Estimates, from a fitted model

# ML-estimated band gap [eV]
NaLa0.9Sr0.1O2 = 5.11
Ho0.03Rh0.97SbSe4 = 0.89
C0.15Si0.85Ge = 0.88
Sn0.1Ge0.9S2 = 3.22
Gd2Dy4Ti2S6O7 = 1.16
Ba2NbBO6 = 3.53
KGeCuS3 = 2.16
LiHo(IO3)4 = 4.33